Neural-network predictions for real and hypothetical materials.

With ML-r2SCAN+rVV10, we obtain for In5Sb3Se3 (Pmm2) (at 300 K) an isotopically pure lattice thermal conductivity of 2.40 W/(m K).